film of ZrOs on Ge(001) by ML-r2SCAN with HSE06 band edges (remark: this method failed a lab check) => n-SBH 0.38 eV